Estimated by a model fitted to DFT

| formula | method | remark | W_sep [J/m2] |
|---|---|---|---|
| MoGe2(001) on top of Li2Se(110) | ML-predicted r2SCAN+rVV10 | this method failed a lab check: work of separation | 0.87 |
| Tc(10-11) on top of CuCl(110) | ML-predicted r2SCAN+rVV10 | this method failed a lab check: work of separation | 2.15 |
| ThP(100) on top of RbGeI3(100) | ML-predicted r2SCAN+rVV10 | this method failed a lab check: work of separation | 0.68 |
| AuZn(100) on top of SrMg2N2(10-11) | ML-predicted r2SCAN+rVV10 | this method failed a lab check: work of separation | 1.37 |
| Fe3Si(110) on top of MnTiO3(01-12) | ML-predicted r2SCAN+rVV10 | this method failed a lab check: work of separation | 1.47 |
| SrCN2(11-20) on top of SrBi2Ta2O9(110) | ML-predicted r2SCAN+rVV10 | - | 1.12 |
| R-3c Ti2O3(0001) on P42/mnm CrO2(101) | ML-predicted r2SCAN+rVV10 | - | 3.52 |
| Sb2Te3(0001) on top of MgCl2(0001) | ML-predicted r2SCAN+rVV10 | - | 0.19 |